Machine-learning estimates, not calculations

| Compound | Space group | System | Theory | Result |
|---|---|---|---|---|
| polar orthorhombic HfO2 | - | O interstitial directly beside the Hf monovacancy | ML-HSE06 | binding energy (positive if they attract) (between neutral defects) 2.22 eV |
| monoclinic ZrO2 | - | complex of silver at a zirconium site and tin replacing a zirconium atom | surrogate HSE06 | binding energy at E_F = the conduction band's bottom -0.69 eV |
| HfZrO4 | Pc | Re at a site normally held by Zr as a nearest neighbour of substitutional C on the Hf site, an ordered alloy | ML-estimated HSE06 | complex binding energy for total charge +2 0.92 eV |
| silicon | - | single Cu interstitial directly beside an interstitial Fe atom | ML-HSE06 | binding energy (attraction positive) for Cu_i(+1) + Fe_i(0) → Cu_i–Fe_i(+1) 0.31 eV |
| wurtzite AlN | - | extra Mn atom between lattice sites as a nearest neighbour of H at an interstitial site | ML-HSE06 | energy released by the reaction H_i(+1) + Mn_i(+2) → H_i–Mn_i(+3) -0.8 eV |
| bixbyite Y2O3 | - | S_O-H_i pair | ML-estimated HSE06 | pair binding energy at total charge -1 0.22 eV |
| β-Ga2O3 | - | Sr at a site normally held by Ga as a nearest neighbour of the Mo-on-Ga substitution | estimated HSE06 | binding energy (positive if they attract) (Fermi level at the host's own trapped hole's level) 0.27 eV |
| beta-Si3N4 | P63/m | substitutional Mg on the Si sublattice paired with a Na interstitial | estimated HSE06 | binding energy of the neutral pair 5.69 eV |
| 4H-SiC | - | first-neighbour pair formed by a single Ni interstitial and one Si atom in place of a host C atom | surrogate HSE06 | defect-pair binding energy for Si_C(+1) + Ni_i(+1) → Si_C–Ni_i(+2) 1.1 eV |
| antiferrodistortive SrTiO3 | - | nearest-neighbor pair of Sb replacing a Sr atom and C in place of one O atom | ML-predicted HSE06 | binding energy associated with C_O(0) + Sb_Sr(+1) → C_O–Sb_Sr(+1) 1.45 eV |
| rutile TiO2 | - | first-neighbour pair formed by the Fe interstitial and Nb at a site normally held by Ti | ML-predicted HSE06 | binding energy for Nb_Ti(+1) + Fe_i(+3) → Nb_Ti–Fe_i(+4) -0.07 eV |
| Si2N2O | Cmc21 | Ti on Si's site next to a vacancy of N | ML-HSE06 | pair binding energy (Ti_Si(-1) + v_N(-1) → Ti_Si–v_N(-2)) 0.92 eV |
| bixbyite In2O3 | Ia-3 | 1NN complex of Ca substituting for In with a single Be atom replacing In | estimated HSE06 | complex binding energy, Be_In(+1) + Ca_In(-1) → Be_In–Ca_In(0) 1.1 eV |
| theta-Al2O3 | - | first-neighbour pair formed by Nb occupying one Al site and Sb at a site normally held by Al | ML-HSE06 | binding energy for all-neutral constituents 0.55 eV |
| hexagonal La2O3 | - | nearest-neighbor pair of substitutional Se on the O sublattice and substitutional Mg on the La sublattice | ML-estimated HSE06 | binding energy (positive if they attract) (Mg_La(+1) + Se_O(+4) → Mg_La–Se_O(+5)) 2.87 eV |
| diamond-cubic Ge | - | nearest-neighbour pair of Au on the Ge sublattice and an extra Li atom between lattice sites | ML-HSE06 | charge-neutral pair binding energy 1.09 eV |